Surrogate-model predictions

| Crystal | Space group | Case | Theory | Remark | Result |
|---|---|---|---|---|---|
| wurtzite ZnO | - | As_Zn-H_i pair | ML-predicted HSE06 | - | binding energy (positive if they attract) (As_Zn(+3) + H_i(+1) → As_Zn–H_i(+4)) -1.34 eV |
| wurtzite GaN | - | complex of Fe replacing a Ga atom and a Ni_i interstitial | ML-HSE06 | - | equilibrium binding energy at mid-gap 0.48 eV |
| monoclinic ZrO2 | P21/c | complex of W at a site normally held by Zr and one Ta atom in place of a host Zr atom at nearest-neighbour separation | surrogate HSE06 | shallow levels aren't counted | transition level for 0/-1 relative to the VBM 4.77 eV |
| alpha-Ge | - | germanium vacancy beside a bismuth atom occupying a germanium site | surrogate HSE06 | shallow levels aren't counted | location of ε(-1/-2) above the valence band edge 0.42 eV |
| orthorhombic Si2N2O | - | I on the N site paired with a N vacancy, q = +3 | ML-predicted HSE06 | - | hopping barrier for long-range diffusion 4.5 eV |
| SiC | F-43m | mobile interstitial Sn in charge state +1, 3C | surrogate HSE06 | - | energy barrier for diffusion (excluding formation) 3.26 eV |
| Cu2O | Pn-3m | +2 state of Ti(i), cuprite | ML-HSE06 | - | migration barrier 0.74 eV |
| Hf0.5Zr0.5O2 in hafnia's polar orthorhombic form, with Hf and Zr in alternate (001) planes | - | interstitial K with an empty Zr lattice site as its nearest neighbour | ML-predicted HSE06 | - | binding energy (positive if they attract) (v_Zr(-1) + K_i(+1) → v_Zr–K_i(0)) 1.96 eV |
| beta-Si3N4 | P63/m | O at an interstitial site and the Zr-on-Si substitution side by side | surrogate HSE06 | shallow levels aren't counted | transition level above valence band (0/-2) 2.33 eV |
| wurtzite AlN | - | Sr on the Al sublattice in the first coordination shell of a single Ga atom replacing Al | estimated HSE06 | - | charge-neutral pair binding energy 0.07 eV |
| monoclinic HfO2 | P21/c | B at a Hf site paired with a F atom at an interstitial site | estimated HSE06 | - | energy gain upon B_Hf(-1) + F_i(-1) → B_Hf–F_i(-2) 0.47 eV |
| α-Al2O3 | - | single Al vacancy directly beside a vacancy left by a missing Al atom | ML-predicted HSE06 | - | binding energy with the Fermi level at the valence band's top -0.37 eV |
| GaSb | F-43m | La migration by the interstitial mechanism, zinc-blende, charge +3 | ML-estimated r2SCAN | - | activation energy for migration 1.33 eV |
| beta-Ga2O3 | - | single N interstitial as a nearest neighbour of C at a site normally held by O | ML-estimated HSE06 | - | binding energy for C_O(0) + N_i(+1) → C_O–N_i(+1) 2.32 eV |
| YOF | R-3m | As in interstitial configuration [-1], rhombohedral | surrogate HSE06 | - | energy barrier for diffusion (excluding formation) 1.17 eV |
| diamond cubic Si | - | first-neighbour pair formed by a single Bi atom replacing Si and a single Fe interstitial | ML-predicted HSE06 | shallow levels aren't counted | transition level below conduction band (+1/0) 0.09 eV |
| ZrSiO4 | I41/amd | mobile interstitial Sb [-1], zircon-type | ML-estimated r2SCAN | - | long-range migration barrier 0.54 eV |
| α-quartz silicon(IV) oxide | P3$_2$21, No. 154 | F atom occupying an O lattice site paired with interstitial vanadium | surrogate HSE06 | shallow levels aren't counted | transition level above valence band (+2/+1) 2.59 eV |
| BN | F-43m | complex of nitrogen on the boron site and substitutional zinc on the boron sublattice | ML-predicted HSE06 | - | binding energy for N_B(-1) + Zn_B(-1) → N_B–Zn_B(-2) 0.19 eV |
| HfSiO4 | I41/amd | P_Si-S_O pair | ML-HSE06 | - | charge-conserving binding energy for P_Si(-5) + S_O(0) → P_Si–S_O(-5) 1.33 eV |
| quartz-type GeO2 | - | Ti substituting for Ge immediately neighbouring a single H interstitial | ML-predicted HSE06 | - | binding energy (Fermi level at the host's own trapped hole's level) -0.06 eV |
| cubic Y2O3 | Ia-3 | substitutional Zn on the Y sublattice paired with a H atom at an interstitial site | ML-estimated HSE06 | - | binding energy of the neutral pair 5.02 eV |
| zinc-blende ZnSe | - | As_Zn–V_Zn complex with charge +1 | estimated r2SCAN | - | migration barrier 2.07 eV |
| c-In2O3 | - | 1NN complex of a single Re atom replacing In with an interstitial Na atom | surrogate HSE06 | shallow levels aren't counted | +3/+2 thermodynamic level below the CBM 0.65 eV |